Estimated by a model fitted to DFT

cubic ZnTe(100)/tetragonal PbClF(001) interface by estimated r2SCAN+rVV10 -> work of separation 0.23 J/m²